Estimates, from a fitted model

For each compound: ML-estimated highest zone-centre phonon frequency [cm⁻¹]; ML-estimated bulk modulus K [GPa]; ML-estimated average atomic volume [Å³]; ML-estimated isotropic shear modulus [gigapascals]
LiBr₀.₈Cl₀.₂ 209, 27.7, 20.3, 17
Ba2TaClO4 829, 57, 19.76, 26
RbPN 1186, 29.0, 22.4, 15
LiCSN 2142, 14.8, 17.72, 7.3
HgVO₃ 875, 82, 13.81, 34
La₂Li₀.₇Co₀.₃O₄ 696, 113, 13.73, 53
Tb₂B₃Cl 761, 101, 15.15, 73
Nb₀.₁Ti₀.₉C₀.₉₅ 670, 247, 10.62, 200
Hf₀.₀₀₈Zr₀.₉₉₂GeO₄ 806, 237, 10.45, 100
RbNbHf3O9 909, 111, 14.22, 65
NaN 1283, 31.9, 14.57, 20
ScLa₄Ga₃O₁₂ 712, 156, 13.07, 72
Ni₂C₂.₃₅₆₈Lu₀.₅₈₉₂ 1204, 186, 10.27, 79
Pr2CuS4 343, 73, 21.2, 35
Sr2FeH6 1742, 53, 11.38, 37
Ba₃Fe₂MoO₉ 753, 140, 13.31, 68